amorphous Lu97Ba3 oxide by ML-r2SCAN (remark: a learned potential made the glass) -> DC dielectric constant 15.1
a-TaSiPbOx (Ta:Si:Pb = 51:30:19) by ML-r2SCAN (remark: a learned potential made the glass) -> DC dielectric constant 13.3
amorphous aluminum strontium germanium oxide (Sr/(Al+Sr+Ge) = 0.17, Ge/(Al+Sr+Ge) = 0.05) by ML-r2SCAN (remark: a learned potential made the glass) -> DC dielectric constant 9.1
a-LaHfOx (La:Hf = 65:35) by ML-r2SCAN (remark: a learned potential made the glass) -> DC dielectric constant 23.7
amorphous B51Zr20La18Y11 oxide by ML-r2SCAN (remark: a learned potential made the glass) -> DC dielectric constant 13.3
a-Si-Sr-O-N (cation ratio Si:Sr = 89:11, N/(N+O) = 0.29) by ML-r2SCAN (remark: a learned potential made the glass) -> DC dielectric constant 6.35
a-NbAlOx (Nb:Al = 57:43) by ML-r2SCAN (remark: a learned potential made the glass) -> DC dielectric constant 15.2
a-HfSiLuWOx (Hf:Si:Lu:W = 52:23:20:5) by ML-r2SCAN (remark: a learned potential made the glass) -> DC dielectric constant 13.2
amorphous Sb14Sn10Se76 by ML-r2SCAN (remark: a learned potential made the glass) -> DC dielectric constant 16.1
a-ZrTeWOx (Zr:Te:W = 56:27:17) by ML-r2SCAN (remark: a learned potential made the glass) -> DC dielectric constant 18.2
amorphous silicon hafnium oxide (Si₀.₆₈Hf₀.₃₂O₂) by ML-r2SCAN (remark: a learned potential made the glass) -> DC dielectric constant 6.56
a-GeLaHfOx (Ge:La:Hf = 45:28:27) by ML-r2SCAN (remark: a learned potential made the glass) -> DC dielectric constant 14.9
amorphous Ge17Si25Te58 by ML-r2SCAN (remark: a learned potential made the glass) -> DC dielectric constant 14.4
a-Ge–Sb–Te (18 at.% Ge, 16 at.% Sb and 66 at.% Te) by ML-r2SCAN (remark: a learned potential made the glass) -> DC dielectric constant 36.9
a-ZnGaWOx (Zn:Ga:W = 61:32:7) by ML-r2SCAN (remark: a learned potential made the glass) -> DC dielectric constant 13.0
a-Hf-Na-O-N (cation ratio Hf:Na = 51:49, N/(N+O) = 0.38) by ML-r2SCAN (remark: a learned potential made the glass) -> DC dielectric constant 15.0
a-SnAlBInOx (Sn:Al:B:In = 43:27:20:10) by ML-r2SCAN (remark: a learned potential made the glass) -> DC dielectric constant 11.4
a-Si₀.₃₈₃C₀.₄₀₄N₀.₂₁₃:H (53 at.% H, 2.273 g/cm3) by ML-r2SCAN (remark: a learned potential made the glass) -> DC dielectric constant 6.20
a-Si-La-O-N (cation ratio Si:La = 89:11, N/(N+O) = 0.76) by ML-r2SCAN (remark: a learned potential made the glass) -> DC dielectric constant 10.1
a-Si₀.₈₀₈C₀.₁₉₂:H (22 at.% H, 2.341 g/cm3) by ML-r2SCAN (remark: a learned potential made the glass) -> DC dielectric constant 15.1
amorphous As39Ge16Se45 by ML-r2SCAN (remark: a learned potential made the glass) -> DC dielectric constant 11.2
amorphous Si71Mg16Zr13 oxide by ML-r2SCAN (remark: a learned potential made the glass) -> DC dielectric constant 6.08
a-Ge–Si–Te–S (39 at.% Ge, 20 at.% Si, 34 at.% Te and 7 at.% S) by ML-r2SCAN (remark: a learned potential made the glass) -> DC dielectric constant 18.9
a-ZnInNbGaOx (Zn:In:Nb:Ga = 69:16:10:5) by ML-r2SCAN (remark: a learned potential made the glass) -> DC dielectric constant 15.4
amorphous silicon titanium oxide (Si₀.₆₅Ti₀.₃₅O₂) by ML-r2SCAN (remark: a learned potential made the glass) -> DC dielectric constant 6.78
amorphous aluminum bismuth oxide (Al₀.₇₁Bi₀.₂₉O₁.₅) by ML-r2SCAN (remark: a learned potential made the glass) -> DC dielectric constant 13.3
amorphous silicon tantalum titanium oxide (Ta/(Si+Ta+Ti) = 0.08, Ti/(Si+Ta+Ti) = 0.06) by ML-r2SCAN (remark: a learned potential made the glass) -> DC dielectric constant 4.64
amorphous Sn77Lu23 oxide by ML-r2SCAN (remark: a learned potential made the glass) -> DC dielectric constant 14.8
a-HfNbBiOx (Hf:Nb:Bi = 61:30:9) by ML-r2SCAN (remark: a learned potential made the glass) -> DC dielectric constant 20.9
amorphous tantalum scandium oxide (Sc/(Ta+Sc) = 0.14) by ML-r2SCAN (remark: a learned potential made the glass) -> DC dielectric constant 18.7
a-GaYCaOx (Ga:Y:Ca = 44:40:16) by ML-r2SCAN (remark: a learned potential made the glass) -> DC dielectric constant 14.6
amorphous Te59Si30Ta11 oxide by ML-r2SCAN (remark: a learned potential made the glass) -> DC dielectric constant 14.4